README: all listed values are machine-learned estimates of what the stated method would give and should not be cited as calculations or measurements. Some random noise has been added.

As for the S-on-Si substitution at the interface of Si(111) with an overlayer of Y (remark: an idealized interface), the interfacial dopant segregation energy with estimated r2SCAN comes out at -5.5 eV.
Result for B at an interstitial site in the interfacial region of PdCu3/Si(111) (remark: an idealized interface), estimated r2SCAN level, solute segregation energy (energy with the dopant at its preferred interface site less that with it in the semiconductor): about -3.2 eV.
Density functional theory with estimated HSE06 puts the pairing energy for neutral pair from neutral constituents (positive means attraction) for Cd on La's site next to Sb on O's site in hexagonal La2O3 (P-3m1) at 1.6 eV.
The relaxed adhesion energy (work per area to split the interface, minimized over which surface keeps the impurity) for the Sb(0001)-on-Re-terminated rhenium diboride-structured ReB2(0001) interface carrying 13.8 C atoms per square nanometre (remark: this method has passed no lab check, and failed one on pairs that react), according to estimated r2SCAN+rVV10, is about 0.80 J/m².
For a complex of silicon-site silver and germanium-site lithium in zinc-blende Si₀.₅Ge₀.₅ (#216, chemically ordered alloy), the binding energy (positive if they attract) (between neutral defects) expected from estimated HSE06 is 1.4 eV.
At the estimated HSE06 level, the trapping energy (energy released when the neutral cluster binds one more neutral interstitial) for the complex formed when N at an interstitial site joins a dopant-vacancy complex of composition Zn4V in α-germanium is about 3.1 eV.
This section concerns an interface holding H impurities at 4.3e14 cm⁻² between Al(001) and molybdenum disilicide-structured MoSi2(001) (remark: not checked against measurements), whose work of adhesion (energy per area to part the interface into relaxed surfaces, leaving the impurity where the energy is lower) in estimated r2SCAN is 1.6 J/m².
Within the estimated HSE06 approximation, the binding energy of the complex for neutral defects (positive if bound) for substitutional Pt neighboring substitutional Cu in Si takes the value 1.0 eV.
Estimated HSE06 predicts the binding energy E$_{b}$ (positive means attraction) for neutral defects for the nickel–silver complex (Ni$_{i}$–Ag$_{Ge}$) in diamond-cubic germanium (Fd$\bar{3}$m) to be about 1.2 eV.
Using estimated HSE06, we find that the pairing energy (neutral defects, energy released on pairing) for the complex formed by an interstitial B atom and a Ba-on-Cd substitution in zinc blende cadmium(II) telluride (F-43m) is 0.92 eV.
